Rough figures, taken from calculations and perturbed at random

Q: What does approximate HSE06 give for the N–N complex (N_{O}–N_{O}) in monoclinic HfO2?
A: The (3+/2+) defect level above the top of the valence band is 2.54 eV.